ML-r²SCAN gives Ni2Mo2RhSe4S4 (P63mc) a resistivity–mean free path product along the worst axis of 289 ×10⁻¹⁶ Ω m².

ML-r²SCAN gives As27Co9Ni6Pt8Sc3 (P-42m) a √⟨v_F²⟩ of 3.34 ×10⁵ m/s.

ML-r2SCAN with HSE06 band edges gives Fe substituting for Nb in MoNb2O8 (P1) (remark: further charges may be stable) a (+1/0) defect level below the bottom of the conduction band of 2.71 eV.

ML-r2SCAN+rVV10 gives Mo3B2(100) on a BAs(110) substrate a d_min (film–substrate) of 1.80 Å.

ML-r²SCAN predicts that LiMn2Ni9 (P4/mmm) has a reflectance dip wavelength of 613 nm.

ML-r²SCAN gives Bi2NiPt3 (P4/mmm) an ωp,min of 3.91 eV.

ML-r2SCAN+rVV10 gives Hf4CTe5 (C2/m) an ε2 at 0.5 eV excluding the intraband (Drude) term of 17.6.

ML-HSE06 gives Sr3In2O5F2 (I4/mmm) an optical polarizability of 18.5 Å³ per formula unit.

ML-r2SCAN with HSE06 band edges gives interstitial Sn in In2S5Sn (P31c) (remark: further charges may be stable) a (+1/0) defect level below the bottom of the conduction band of 0.13 eV.

ML-r²SCAN gives Br8Cu2LaNa (I422) an energy difference from the first conduction band to the next with the same spin of 0.06 eV.

ML-r²SCAN gives SrCu(PO4)F (P212121) (at 300 K) a lattice thermal conductivity including grain-boundary scattering (100 nm grains) of 1.40 W/m·K.

ML-r2SCAN with spin–orbit coupling predicts that B2Na3O6Sc (P21/c) has a VB spin-splitting coefficient α of 0.0000 eV Å.